Surrogate-model predictions

estimated hybrid DFT (HSE06) run on beta-carborundum, magnesium-aluminum pair (Mg_C–Al_Si) (remark: shallow levels aren't counted) finished: transition level below conduction band (+1/0) = 1.16 eV
surrogate hybrid DFT (HSE06) run on HfO2 in Pca21, Mg on Hf's site next to W on Hf's site (remark: shallow levels aren't counted) finished: transition level below conduction band (+2/0) = 5.17 eV